Formula; Symmetry; Theory; Electronic contribution to the relative permittivity at the HSE06 level
La2CaO4; No. 227; ML-HSE06, on the structure from r2SCAN; 3.46